{"compound": "Cd3TiN6", "space_group": "#34", "method": "ML-r2SCAN+rVV10", "ΔEf [eV per atom]": -0.12}
{"compound": "K3Ra3OsBr6Cl5", "space_group": "#62", "method": "ML-r2SCAN+rVV10", "mh [mₑ]": 17.3}